Estimates, from a fitted model

Each compound, then its ML-estimated heat of formation [eV per atom]
B3Cl14CoNa3 is -1.40
LaHI$_2$ (P6$_3$/mmc) is -1.56
LuPt5 is -0.56
LuO2 is -3.35
BeSiO3 is -3.12
ScO$_3$Rh is -2.42
Pr2Ni6As3H3O18 is -1.79
zirconium nitride ZrN$_3$ is -0.73
SbOI is -0.93
Cu$_6$Y$_4$Br$_2$O$_{11}$ is -2.17
mercury antimonide HgSb is 0.01
FeY is -0.05
intermetallic Mg$_2$Nb is 0.02
AgGe is 0.09
La$_4$Ge$_2$Se$_3$O$_7$ is -2.84
TeSi is -0.15
AgPrF4 is -3.25
cadmium manganese telluride Cd$_{0.2}$Mn$_{0.8}$Te is -0.51
calcium barium oxide Ca$_2$BaO$_4$ is -2.81
Sc6CrO12 is -3.47
Fe$_6$Ba$_9$Ge$_2$O$_{14}$ is -2.30
CdH$_6$N$_2$F$_2$ is -0.91
AuCu3Te2 is -0.12
barium osmium fluoride BaOsF$_6$ is -2.78
CsSb3 is -0.27
intermetallic HfPt$_{0.37}$Zn$_{2.63}$ is -0.46
intermetallic YbSn$_2$ is -0.61
Sn0.97V0.03O2 is -2.00
zirconium carbide Zr$_5$C$_2$ is -0.70
Sr$_2$HBr$_5$ is -2.02
KHg2Br3 is -0.96
intermetallic Sc$_{14}$Pt$_{51}$ is -0.92